This document contains no calculations or measurements, only machine-learned estimates of what each named method would give. Some random noise has been added.

For the segregation energy (minimum dopant energy over interface sites minus its energy within the semiconductor) of N at an interstitial site at the interface that Si(100) forms with K (remark: an idealized interface), estimated r2SCAN yields -2.1 eV.
The estimated HSE06 prediction for the binding energy of the complex for neutral pair from neutral constituents (energy released on pairing) of Cd on Ge's site next to interstitial Al in zinc-blende SiGe (F-43m, an ordered alloy) is 2.16 eV.
Next is the Bi_Si substitutional defect at an interface site in the IrSi/SiGe(100) stack (remark: an idealized interface), where estimated r2SCAN puts the segregation energy (energy change on moving the dopant from inside the semiconductor to its most stable interface site) at -0.4 eV.
Checked the estimated r2SCAN+rVV10 relaxed separation work (lower of the values for leaving the impurity on the film or on the substrate) for Ga(010) deposited over 6.1e14 S atoms per square centimetre on rutile-structured TiO2(110) (remark: this method failed a lab check: a work of adhesion's change between two substrates) and got 0.8 J/m2.
Property: impurity-modified work of separation; system: TiN(001) bonded to TaN-terminated Ta2N(11-21) with an amount of Ti equivalent to 0.58 ML in between (remark: this method has passed no lab check, and failed one on pairs that react); estimated r2SCAN+rVV10 value: 3.21 J/m2.
Here the sequential binding energy (energy with which the preformed neutral cluster holds one further neutral interstitial) for a complex of one vacancy and one Se on adjoining lattice sites in Si with the Mn interstitial attached is given by estimated HSE06 as 3.1 eV.
For Ni(111)/LaOBr(001) with Cl at a coverage of 1/3 ML between film and substrate (remark: this method failed a lab check: a work of adhesion's change between two substrates), we find the estimated r2SCAN+rVV10 work of separation to be 0.4 J/m2.
System: the complex formed when one W atom in an interstitial position joins the Se4V complex in diamond-cubic Ge (Fd-3m); functional: estimated HSE06; attachment energy (one extra neutral interstitial joining a neutral cluster, positive if bound): 1.82 eV.
Applied to the Pd(001)/MoC(10-10) boundary decorated with O impurities at 5.4e14 cm⁻² (remark: this method has passed no lab check, and failed one on pairs that react), estimated r2SCAN+rVV10 gives the work of separation after relaxation as 2.1 J/m2.
For Al substituting for Mo in the first coordination shell of Nb substituting for Mo in single-layer MoS2, the association energy (energy released on pairing, with all species neutral) expected from estimated HSE06 is 0.58 eV.
